Properties predicted by machine learning for real and hypothetical materials

Crystal & Theory & Remark & Mass density ρm [g/cm3] \\
\hline
amorphous Ni74Si26 oxide & ML-r2SCAN+rVV10 & a learned potential made the glass & 4.42 \\
amorphous W₆₁P₁₃N₂₆ & ML-r²SCAN & a learned potential made the glass & 14.70 \\
amorphous Si₀.₅₁Hf₀.₄₁Y₀.₀₈O₁.₅₅N₀.₂₇₃ & ML-r2SCAN+rVV10 & a learned potential made the glass & 5.60 \\
amorphous Ge₁₆Te₂₄Se₆₀ & ML-r2SCAN+rVV10 & a learned potential made the glass & 4.62 \\